Estimates for ideal, clean interfaces

With surrogate r2SCAN+rVV10, we obtain for P-6m2 MoP (10-10) on I4/m Ti₄O₅ (001) a work of interfacial separation of 2.5 J/m^2. Calculations on P2₁2₁2 Pd₇Se₄ (010) on P6₃/mcm Ti₅Si₃ (10-10) with surrogate r2SCAN+rVV10 yield a work of interfacial separation of 4.16 J/m^2. Calculations on P6/mmm YB₂ (11-20) on Fd-3m Ge (100) with surrogate r2SCAN+rVV10 (remark: this method failed a lab check: work of separation) yield a work of interfacial separation of 2.31 J/m^2. Calculations on P4/mmm MnIr (110) on Cmcm BaPd (111) with surrogate r2SCAN+rVV10 yield a work of interfacial separation of 2.41 J/m^2.